Estimates for ideal, clean interfaces

{"formula": "P-31m SrSb2O6(10-12) on Fm-3m KF(100)", "xc": "estimated r2SCAN+rVV10", "work of separation [J/m²]": 0.57}
{"formula": "P4/mbm Mo3B2(100) on P-6m2 ZrTe(11-20)", "xc": "estimated r2SCAN+rVV10", "work of separation [J/m²]": 3.13}
{"formula": "Pd2Si (0001) (P-62m)/LaGa2 (0001) (P6/mmm) interface", "xc": "estimated r2SCAN+rVV10", "work of separation [J/m²]": 2.68}
{"formula": "ZrGe2 (010) (Cmcm)/CuGaS2 (110) (I-42d) interface", "xc": "estimated r2SCAN+rVV10", "remark": "this method failed a lab check: work of separation", "work of separation [J/m²]": 1.62}
{"formula": "SrHg (111) (Pm-3m)/NbTe2 (20-1) (C2/m) interface", "xc": "estimated r2SCAN+rVV10", "work of separation [J/m²]": 1.21}
{"formula": "Zr3AlN (021) (Cmcm)/Ho (10-11) (P6_3/mmc) interface", "xc": "estimated r2SCAN+rVV10", "work of separation [J/m²]": 3.09}
{"formula": "Pnma SrY2O4(001) on P63mc CdBr2(0001)", "xc": "estimated r2SCAN+rVV10", "work of separation [J/m²]": 0.36}
{"formula": "WSi2 (110) (I4/mmm)/V3S (110) (I-42m) interface", "xc": "estimated r2SCAN+rVV10", "work of separation [J/m²]": 3.83}
{"formula": "NiSi (001) (Pnma)/Zr2Si (101) (I4/mcm) interface", "xc": "estimated r2SCAN+rVV10", "work of separation [J/m²]": 3.95}
{"formula": "TlAgTe (001) (Pnma)/SnO2 (101) (P4_2/mnm) interface", "xc": "estimated r2SCAN+rVV10", "work of separation [J/m²]": 0.88}
{"formula": "WO3 (001) (P4/nmm)/LaAlO3 (100) (Pm-3m) interface", "xc": "estimated r2SCAN+rVV10", "work of separation [J/m²]": 1.34}
{"formula": "VNi3 (001) (I4/mmm)/ZnAl2S4 (100) (Fd-3m) interface", "xc": "estimated r2SCAN+rVV10", "remark": "this method failed a lab check: work of separation", "work of separation [J/m²]": 2.52}
{"formula": "B13C2 (0001) (R-3m)/MgAl2O4 (111) (Fd-3m) interface", "xc": "estimated r2SCAN+rVV10", "remark": "this method failed a lab check: work of separation", "work of separation [J/m²]": 3.62}
{"formula": "TiSe (10-10) (P6_3/mmc)/Mo3Ge (100) (Pm-3n) interface", "xc": "estimated r2SCAN+rVV10", "work of separation [J/m²]": 2.55}
{"formula": "Fe (110) (Im-3m)/TiS2 (0001) (P-3m1) interface", "xc": "estimated r2SCAN+rVV10", "remark": "this method failed a lab check: work of separation", "work of separation [J/m²]": 2.03}
{"formula": "CuSe2 (010) (Pnnm)/MoO2 (010) (P2_1/c) interface", "xc": "estimated r2SCAN+rVV10", "work of separation [J/m²]": 0.34}
{"formula": "Hf (0001)–quartz-type SiO2 (0001) interface", "xc": "estimated r2SCAN+rVV10", "remark": "this method failed a lab check: a work of adhesion's change between two substrates", "work of separation [J/m²]": 0.36}
{"formula": "RbLuSe2 (0001) (R-3m)/Bi2Se3 (0001) (R-3m) interface", "xc": "estimated r2SCAN+rVV10", "work of separation [J/m²]": 0.32}
{"formula": "MgF2 (100) (P4_2/mnm)/Mg2Si (111) (Fm-3m) interface", "xc": "estimated r2SCAN+rVV10", "work of separation [J/m²]": 0.53}
{"formula": "CaMoO4 (101) (I4_1/a)/YCuS2 (100) (Pnma) interface", "xc": "estimated r2SCAN+rVV10", "work of separation [J/m²]": 0.75}
{"formula": "FeRh (111) (Pm-3m)/ZrO2 (101) (P4_2/nmc) interface", "xc": "estimated r2SCAN+rVV10", "remark": "this method failed a lab check: work of separation", "work of separation [J/m²]": 1.78}
{"formula": "Be(0001) on LaPO4(010) (monazite structure)", "xc": "estimated r2SCAN+rVV10", "remark": "this method failed a lab check: a work of adhesion's change between two substrates", "work of separation [J/m²]": 0.51}
{"formula": "TiSi2 (010) (Cmcm)/ZnV2O6 (10-1) (C2/m) interface", "xc": "estimated r2SCAN+rVV10", "remark": "this method failed a lab check: work of separation", "work of separation [J/m²]": 2.15}
{"formula": "HfIr3 (110) (Pm-3m)/ThGe (100) (Fm-3m) interface", "xc": "estimated r2SCAN+rVV10", "work of separation [J/m²]": 4.15}
{"formula": "Pd13Te3 (100) (Fd-3m)/ThSe (100) (Fm-3m) interface", "xc": "estimated r2SCAN+rVV10", "work of separation [J/m²]": 2.8}
{"formula": "P63/mmc Ru(0001) on P63/m LaBr3(11-20)", "xc": "estimated r2SCAN+rVV10", "remark": "this method failed a lab check: work of separation", "work of separation [J/m²]": 0.63}
{"formula": "ThN (100) (Fm-3m)/In2O3 (100) (Ia-3) interface", "xc": "estimated r2SCAN+rVV10", "remark": "this method failed a lab check: work of separation", "work of separation [J/m²]": 3.13}
{"formula": "P4/mmm TaRu(111) on Fm-3m CaF2(111)", "xc": "estimated r2SCAN+rVV10", "remark": "this method failed a lab check: work of separation", "work of separation [J/m²]": 0.95}
{"formula": "MoSi2 (110) (I4/mmm)/HfB2 (10-11) (P6/mmm) interface", "xc": "estimated r2SCAN+rVV10", "work of separation [J/m²]": 3.79}
{"formula": "Ir (110) (Fm-3m)/ZnGeAs2 (110) (I-42d) interface", "xc": "estimated r2SCAN+rVV10", "remark": "this method failed a lab check: work of separation", "work of separation [J/m²]": 3.69}
{"formula": "Pm-3n V3Ge(110) on P4mm BaTiO3(100)", "xc": "estimated r2SCAN+rVV10", "remark": "this method failed a lab check: work of separation", "work of separation [J/m²]": 3.3}
{"formula": "AgMg(110) on Na2O(111) (antifluorite structure)", "xc": "estimated r2SCAN+rVV10", "remark": "this method failed a lab check: a work of adhesion's change between two substrates", "work of separation [J/m²]": 0.66}